KNdC2S6 possesses an ML-estimated average atomic volume of 21.3 Å^3.
% NaPrV2O7: ML-estimated volume per atom = 13.9 Å^3
Figure 3. Structure of Sc18Mg3Li4O44, whose ML-estimated atomic volume is 11.30 Å³.
Likewise, Ga2As3H6Se2NO11 possesses an ML-estimated volume per atom of 11.88 Å³.